Learned estimates of DFT results for known or invented materials (not simulated directly).

Calculations on Mg2U3V6CuSe24 (Fmm2, No. 42) with ML-r2SCAN+rVV10 yield a shear modulus μ of 20 GPa.
With ML-DFT (PBEsol), we obtain for ordered RhAl0.5Ga0.5 (Fm-3m, No. 225) a shear modulus μ of 92 GPa.
With ML-r2SCAN meta-GGA, we obtain for Sr3Y9Nb6Cu16Pd2 (P-42m, No. 111) a shear modulus μ of 31 GPa.
Calculations on Y2Cu5Bi (P21/m, No. 11) with ML-r2SCAN meta-GGA yield a shear modulus μ of 31 GPa.
With ML-r2SCAN+rVV10, we obtain for NiGa15Sb12Sn4 (R3m, No. 160) a shear modulus μ of 30 GPa.
Calculations on CaSc2Co2Ge3O12 (C2, No. 5) with ML-r2SCAN meta-GGA yield a shear modulus μ of 59 GPa.
Calculations on Zr4NiGa3 (Pmm2, No. 25) with ML-r2SCAN meta-GGA yield a shear modulus μ of 60 GPa.
Calculations on Mg3Rh2F12 (P-421m, No. 113) with ML-r2SCAN meta-GGA yield a shear modulus μ of 39 GPa.
Calculations on YScCu2Zn2P4 (P3m1, No. 156) with ML-DFT-LDA yield a shear modulus μ of 56 GPa.
With ML-r2SCAN meta-GGA, we obtain for HfAl2N3 (I4/mmm, No. 139) a shear modulus μ of 169 GPa.
Calculations on Nb3Al2CuSb2Ir4 (Fmm2, No. 42) with ML-r2SCAN+rVV10 yield a shear modulus μ of 83 GPa.
With ML-r2SCAN meta-GGA, we obtain for Sc2PdRu (P4/mmm, No. 123) a shear modulus μ of 60 GPa.
With ML-r2SCAN meta-GGA, we obtain for La2AgIn3 (P63/mmc, No. 194) a shear modulus μ of 35 GPa.
With ML-r2SCAN meta-GGA, we obtain for ScSnF7 (Imma) a shear modulus μ of 30 GPa.
With ML-r2SCAN+rVV10, we obtain for BSb3Se6 (P21/m, No. 11) a shear modulus μ of 10 GPa.
With ML-r2SCAN+D4, we obtain for KIn2Ag2AsS6 (P-1, No. 2) a shear modulus μ of 15 GPa.